Values estimated by a neural network for real and hypothetical materials (not simulated directly)

| Crystal | Space group | Theory | Formation energy [eV/atom] |
|---|---|---|---|
| tetragonal Al₅BiGd | P4/mmm, #123 | ML-r²SCAN | -0.17 |